amorphous Zn45Ge27Sn25Ag3 oxide by ML-r2SCAN meta-GGA (remark: a learned potential made the glass) -> ε(0) 13
tetragonal Mo₃B₂ (100)/cubic C (110) interface, coincidence cell 2 by ML-r2SCAN+rVV10 (remark: this method failed a lab check) -> ideal work of separation (W_sep) 5.0 J/m2
Lu₅Si₃/CdSe (0001̄) metal-semiconductor junction by ML-r2SCAN meta-GGA -> interface energy per unit area -1.4 J/m2
SbSiS₃ (0001) [R3̄], from the bulk band edges by ML-HSE06 hybrid DFT -> ionization energy 5.6 eV